# Estimates from a network trained on simulations

When La4Pt2Au (space group I41/amd) is calculated with ML-DFT-r2SCAN, the plasma energy is 2.18 eV.
We ran ML-DFT-r2SCAN on Ag1 Ni1 Sn6 (space group R-3, no. 148) and found that its plasma energy is 5.49 eV.
We ran ML-DFT-r2SCAN on Ca5HfGa6 (space group Immm) and found that its plasma energy is 4.19 eV.
We ran ML-DFT-r2SCAN on Sc4Ge6Ir8Pd7Pt4 (space group Cmc21) and found that its plasma energy is 2.25 eV.
We ran ML-r²SCAN+rVV10 on Gd1 In1 Te4 Y1 (space group P-3m1, no. 164) and found that its plasma energy is 1.57 eV.
We ran ML-DFT-r2SCAN on InMo3N5 (space group Pmm2) and found that its plasma energy is 2.39 eV.
We ran ML-DFT-r2SCAN on Ga1 In1 Ir1 Sr1 (space group R3m, no. 160) and found that its plasma energy is 4.55 eV.
We ran ML-DFT-r2SCAN on Al4 Ga8 La1 (space group I4/mmm, no. 139) and found that its plasma energy is 6.55 eV.
We ran ML-DFT-r2SCAN on Sr3LaMg8 (space group R3m) and found that its plasma energy is 3.08 eV.
When Mg3In2Ga2 (space group C2/m) is calculated with ML-DFT-r2SCAN, the plasma energy is 6.71 eV.
When Cu48 Ge1 Rh2 Sn7 Zn14 (space group Pmmm, no. 47) is calculated with ML-DFT-r2SCAN, the plasma energy is 4.98 eV.
When Cu3 Fe9 Ni4 (space group C2/m, no. 12) is calculated with ML-DFT-r2SCAN, the plasma energy is 5.89 eV.